| Crystal | Space group | Theory | Remark | Result |
|---|---|---|---|---|
| amorphous B23Co14Fe63 | - | ML-r²SCAN | a learned potential made the glass | formation energy 0.01 eV/atom |
| Sr2CaPd8Rh | R-3m | ML-r²SCAN | - | plasma frequency 2.83 eV |